# Predictions of a model fitted to DFT for known or invented materials (not simulated directly)

## monoclinic WLuSr₂O₆ [C2/m, monoclinic]
ML-r2SCAN+U shifted to the HSE06 gap results
onset of direct absorption at 10 per μm: 3.12 eV

## trigonal Ni₂Hf₅Li₄Sr₂O₁₆ [P-3m1, trigonal]
ML-DFT (r2SCAN) results
density: 7.03 g/cm³